{"formula": "Pnma GeS(100) on Pnma SrH2(100)", "xc": "ML-r2SCAN+rVV10 with HSE06 band edges", "valence band step from SrH2 to GeS [eV]": 1.36}
{"formula": "tetragonal Cu2ZnSnSe4(100)/orthorhombic BaB2Se6(001) interface", "xc": "ML-r2SCAN+rVV10 with HSE06 band edges", "valence band step from BaB2Se6 to Cu2ZnSnSe4 [eV]": 0.45}
{"formula": "R-3m KHoS2(10-11) on Pnma La2TiO5(010)", "xc": "ML-r2SCAN+rVV10 with HSE06 band edges", "remark": "4f levels left out", "valence band step from La2TiO5 to KHoS2 [eV]": 1.46}
{"formula": "Fm-3m NaH(100) on I41/a CaWO4(001)", "xc": "ML-r2SCAN+rVV10 with HSE06 band edges", "valence band step from CaWO4 to NaH [eV]": 2.71}
{"formula": "Pm-3m KHgF3(110) on Pm-3m BaSnO3(100)", "xc": "ML-r2SCAN+rVV10 with HSE06 band edges", "valence band step from BaSnO3 to KHgF3 [eV]": 0.39}
{"formula": "cubic ZnSe(111)B/tetragonal LuPO4(100) interface, coincidence cell 2", "xc": "ML-r2SCAN+rVV10 with HSE06 band edges", "valence band step from LuPO4 to ZnSe [eV]": 3.56}
{"formula": "orthorhombic ZrO2(100)/orthorhombic Sr3GeO(010) interface, coincidence cell 2", "xc": "ML-r2SCAN+rVV10 with HSE06 band edges", "valence band step from Sr3GeO to ZrO2 [eV]": -4.83}
{"formula": "cubic LiBr(100)/hexagonal InGaO3(11-20) interface, coincidence cell 2", "xc": "ML-r2SCAN+rVV10 with HSE06 band edges", "valence band step from InGaO3 to LiBr [eV]": 0.67}